These calculated values have been blurred a little, so none is exact

| formula | symmetry | system | theory | remark | result |
|---|---|---|---|---|---|
| Si (silicon) | - | defect pair of an Al substitutional and a Pt substitutional | approximate DFT-HSE06 | - | binding energy (positive if they attract) (between neutral defects) 1.28 eV |
| GaN (gallium nitride) | - | defect pair of a Sn-on-Ga substitution and an interstitial F atom | approximate DFT-HSE06 | F_i can rearrange into a lower defect | binding energy (positive if they attract) (between neutral defects) 3.76 eV |
| 4H-silicon carbide | P6$_3$mc, hexagonal | defect pair of a Sc-on-Si substitution and a vacancy on the Si sublattice | approximate DFT-HSE06 | Sc_Si–v_Si(-2) can rearrange into a lower defect; Sc_Si–v_Si can rearrange into a lower defect; v_Si can rearrange into a lower defect | binding energy (positive if they attract) (Sc_Si(-1) + v_Si(-1) → Sc_Si–v_Si(-2)) -0.48 eV |
| zircon-type hafnium silicate | - | defect pair of a vacancy on the Hf sublattice and an interstitial H atom | approximate DFT-HSE06 | v_Hf–H_i(-5) may not be converged; v_Hf(-4) may not be converged | binding energy (positive if they attract) (Fermi level at the conduction band's bottom) -0.76 eV |
| monoclinic hafnium oxide | - | defect pair of a Ta-on-Hf substitution and an interstitial N atom | approximate DFT-HSE06 | Ta_Hf–N_i can rearrange into a lower defect; N_i(-3) can rearrange into a lower defect; the host may rearrange around N_i(-3); N_i can rearrange into a lower defect | binding energy (positive if they attract) (Ta_Hf(0) + N_i(-3) → Ta_Hf–N_i(-3)) 0.31 eV |
| cuprite (cuprous oxide) | - | defect pair of a vacancy on the Cu sublattice and an interstitial H atom | approximate DFT-HSE06 | the host may rearrange around v_Cu(0) | binding energy (positive if they attract) (between neutral defects) 2.84 eV |
| alpha-quartz silica | - | defect pair of a F-on-O substitution and a vacancy on the Si sublattice | approximate DFT-HSE06 | the host may rearrange around F_O(0) | binding energy (positive if they attract) (between neutral defects) 5.58 eV |
| zinc-blende GaAs | F-43m | Ga on As's site next to a vacancy of As | approximate DFT-HSE06 | Ga_As–v_As can rearrange into a lower defect; v_As can rearrange into a lower defect | binding energy (positive if they attract) (between neutral defects) 1.4 eV |